Machine-learning estimates, not calculations

compound & space group & system & method & result \\
\hline
monoclinic HfO2 & - & one N atom in place of a host O atom and one Li atom in place of a host Hf atom side by side & surrogate HSE06 & binding energy of the complex formed via Li_Hf(-1) + N_O(+1) → Li_Hf–N_O(0) 3.47 eV \\
α-Al2O3 & R-3c & complex of one Ca atom in place of a host Al atom and one Be atom in place of a host Al atom at nearest-neighbour separation & surrogate HSE06 & complex binding energy with E_F at the valence band's top 0.27 eV \\
zinc-blende SiGe & - & Se_Si-O_i pair, an ordered alloy & ML-HSE06 & binding energy for E_F pinned at the valence band's top 0.17 eV \\
crystalline InGaZnO4, with Ga and Zn ordered in rows & - & Ag at a Zn site next to Ta replacing an In atom & ML-predicted HSE06 & reaction energy gain for Ag_Zn(-1) + Ta_In(+2) → Ag_Zn–Ta_In(+1) 0.73 eV \\
w-AlN & - & Te in place of one N atom beside S substituting for N & ML-estimated HSE06 & binding energy of the neutral pair 0.51 eV \\
argutite (GeO2) & - & Be on Ge's site next to Mo on Ge's site & surrogate HSE06 & energy gain upon Be_Ge(0) + Mo_Ge(+2) → Be_Ge–Mo_Ge(+2) 0.57 eV \\
wurtzite GaN & - & C on Ga's site next to interstitial Li & estimated HSE06 & binding energy (positive if they attract) (between neutral defects) 0.95 eV \\
rutile SnO2 & P42/mnm & B on Sn's site next to Ta on Sn's site & ML-estimated HSE06 & binding energy of the pair in charge state +1 0.36 eV \\
cubic BAs & F-43m & nearest-neighbor pair of a Cu atom occupying a B site and As substituting for B & surrogate HSE06 & complex binding energy with E_F at mid-gap 1.47 eV \\
tetragonal SrTiO3 & - & carbon on the oxygen site paired with a potassium atom occupying a titanium site & surrogate HSE06 & association energy for C_O(-1) + K_Ti(-3) → C_O–K_Ti(-4) -0.28 eV \\
cubic BN & - & 1NN complex of the Li-on-B substitution with a single C interstitial & ML-HSE06 & binding energy (positive if they attract) (Fermi level at mid-gap) 2.31 eV \\
wurtzite ZnO & P63mc & K interstitial beside N in place of one O atom & ML-estimated HSE06 & binding energy associated with N_O(+3) + K_i(+1) → N_O–K_i(+4) -1.07 eV \\
Hf0.5Zr0.5O2 in hafnia's polar orthorhombic form, with Hf and Zr in alternate (001) planes & - & nearest-neighbor pair of silicon on the hafnium site and substitutional oxygen on the zirconium sublattice & ML-estimated HSE06 & Fermi-level-dependent binding energy at the host's own trapped hole's level 0.62 eV \\
diamond & - & nearest-neighbor pair of a Li atom at an interstitial site and an extra, interstitial Cu atom & ML-predicted HSE06 & fixed-charge binding energy for Cu_i(0) + Li_i(0) → Cu_i–Li_i(0) 3.08 eV \\
monoclinic ZrO2 & - & C on Zr's site next to Sr on Zr's site & estimated HSE06 & binding energy of the pair in charge state 0 1.91 eV \\
α-quartz SiO2 & - & Zn on Si's site next to Zr on Si's site & ML-estimated HSE06 & energy released by the reaction Zn_Si(+1) + Zr_Si(0) → Zn_Si–Zr_Si(+1) 0.58 eV \\
germanium & - & single K interstitial immediately neighbouring As occupying one Ge site & ML-estimated HSE06 & binding energy for As_Ge(+1) + K_i(+1) + 2 e⁻ → As_Ge–K_i(0) 0.11 eV \\
4H-carborundum & - & vanadium-on-Si substitution complexed with a Ti-on-Si substitution & ML-predicted DFT-HSE06 & E_bind for (Ti_Si-vanadium_Si)⁻ from Ti_Si⁰ + vanadium_Si⁻ (energy cost of separating the pair) 0.19 eV \\
bixbyite In2O3 & Ia-3 & Be_In-Re_In pair & ML-predicted HSE06 & stabilization energy of the pair in Be_In(-1) + Re_In(+3) → Be_In–Re_In(+2) 1.46 eV \\
Si-I & - & interstitial Be beside a Pd_Si substitution & ML-estimated HSE06 & reaction energy gain for Pd_Si(0) + Be_i(+2) → Pd_Si–Be_i(+2) 0.7 eV \\
anatase TiO2 & - & B on Ti's site next to Nb on Ti's site & surrogate HSE06 & binding energy in the neutral charge state 2.95 eV \\
zinc-blende ZnS & - & Ag at a Zn site paired with a Sr_Zn substitution & ML-estimated HSE06 & binding energy (positive if they attract) (Ag_Zn(+1) + Sr_Zn(0) → Ag_Zn–Sr_Zn(+1)) 0.14 eV \\
zinc-blende ZnSe & F-43m & fluorine replacing a selenium atom paired with tungsten replacing a zinc atom & estimated HSE06 & binding energy (positive if they attract) (between neutral defects) 1.2 eV \\
CuAu-I ordered InGaAs2 & P-4m2 & single Mo atom replacing In next to the In vacancy, an ordered alloy & ML-predicted HSE06 & defect-pair binding energy for Mo_In(+1) + v_In(-2) → Mo_In–v_In(-1) 0.62 eV \\